# Neural-network predictions (not simulated directly)

[ML-r2SCAN] Zr10V5Si3 in Pmm2: ΔE_f = -0.30 eV/atom
[ML-r²SCAN+rVV10] KAmLa4 in P4/nbm: free-carrier plasma frequency = 1.89 eV
[ML-r²SCAN+rVV10] monoclinic Cs12Br13 in P2/m, #10: hole effective mass = 7.9 mₑ
[ML-r²SCAN+rVV10] NaBr(H2O)2 (2L) (remark: this method failed a lab check): work of adhesion = 0.389 J/m2
[ML-r²SCAN+rVV10 with HSE06 band edges] rhombohedral Ni3Se2(10-11)/cubic C(111) (remark: this method failed a lab check): electron Schottky barrier = 4.10 eV
[ML-r²SCAN+rVV10 with HSE06 band edges] α-Ga(001)/tetragonal CuGaSe2(103), coincidence cell 2 (remark: this method failed a lab check): electron Schottky barrier = 0.65 eV
[ML-r²SCAN+rVV10] Sb in R-3m, dilute Zn solute: heat of solution ΔH_sol from the pure element = 0.57 eV
[ML-r2SCAN] orthorhombic BeZn2O3 in Imm2, #44: ε(0) = 8.7
[ML-r²SCAN+rVV10] PdTe2/MoS2 monolayer junction: work of adhesion W_adh for rigid separation = 0.28 J/m2
[ML-r2SCAN] triclinic Ga2Fe4GeBiPd6 in P-1, #2: ΔE_f = -0.22 eV/atom
[ML-r2SCAN] cubic Hf16In7B16PdRh40 in Pm-3m, #221: free-carrier plasma frequency = 2.45 eV
[ML-r²SCAN+rVV10 with HSE06 band edges] Na(110)/MgWO4(010) stack: electron Schottky barrier = 0.29 eV
[ML-r²SCAN+rVV10] GeNF in Pmn21 (remark: without LO-TO splitting): maximum zone-center phonon frequency (no LO-TO splitting) = 891 cm⁻¹
[ML-HSE06 + spin-orbit coupling] ZnSe/In0.1875Al0.8125As0.4375P0.5625 heterojunction grown on AlP0.5625Sb0.4375(001) (remark: this method failed a lab check): ΔE_v (ZnSe relative to In0.1875Al0.8125As0.4375P0.5625) = -0.31 eV
[ML-r²SCAN+rVV10] trigonal Ti3O(0001) deposited on TiO2(101) (I4_1/amd) (remark: this method failed a lab check): interfacial work of separation = 3.08 J/m2
[ML-HSE06] non-crystalline Ge-Al-Y-O-N (cation ratio Ge:Al:Y = 68:27:5, N/(N+O) = 0.33) (remark: a learned potential made the glass): predicted energy gap including band tails = 3.72 eV
[ML-r²SCAN+rVV10] orthorhombic In4AgSr (010) surface in Cmcm, #63: electron work function = 4.08 eV
[ML-r2SCAN] hexagonal Au6Zn4ZrGd in P6_3/mmc, #194: K_0 = 124 GPa
[ML-r2SCAN] trigonal Nb6ScLaO12 in P-31m, #162: ΔE_f = -2.94 eV/atom
[ML-r2SCAN] CaSF in P21: m_e* = 1.43 mₑ
[ML-r2SCAN] amorphous As90Mg10 oxynitride with 32% N (remark: a learned potential made the glass): predicted energy gap including band tails = 2.45 eV
[ML-r2SCAN] orthorhombic Au2MgP4 in Fddd, #70, V_Mg^0, Mg-rich: formation enthalpy = 2.55 eV
[ML-r²SCAN+rVV10] non-crystalline Ge–P–Se (49 at.% Ge, 19 at.% P and 32 at.% Se) (remark: a learned potential made the glass): volumetric mass density = 4.53 g cm⁻³
[ML-r²SCAN+rVV10] face-centered cubic Al(100) deposited on oP10-CrB4(100) (remark: this method failed a lab check): interfacial work of separation = 4.24 J/m2
[an ML model of a dielectric-dependent hybrid + spin-orbit coupling] β-Al0.5Ga1.5O3/β-Al1.25In0.25Ga0.5O3 heterojunction grown on β-Ga2O3(001) (remark: this method failed a lab check): ΔE_c (β-Al1.25In0.25Ga0.5O3 relative to β-Al0.5Ga1.5O3) = 0.28 eV
[ML-HSE06] EuGa4MoN5O2 in Amm2: predicted E_gap = 0.57 eV
[ML-r2SCAN] orthorhombic Ga9Zn2Ca3 (015) surface in Immm, #71: electron work function = 3.80 eV
[ML-r2SCAN] FrCsRb4Se2F2 in Pm: K_0 = 17.3 GPa
[ML-r2SCAN] hexagonal GaCaGe in P6_3/mmc, #194: K_0 = 55 GPa
[ML-r²SCAN+D3] non-crystalline Ge–Si–Se–S (13 at.% Ge, 22 at.% Si, 30 at.% Se and 35 at.% S) (remark: a learned potential made the glass): formation energy per atom = -0.41 eV/atom
[ML-HSE06] orthorhombic CeBiBa2S5 in Cmc2_1, #36: high-frequency dielectric constant = 5.93
[ML-HSE06] orthorhombic CeRa3Se7 in Imm2, #44: predicted E_gap = 1.62 eV